The ML-estimated melting temperature of tellurium tetrabromide (TeBr<sub>4</sub>) equals 509 kelvins.
The ML-estimated melting temperature of O5 Sb1 Tl3 equals 976 kelvins.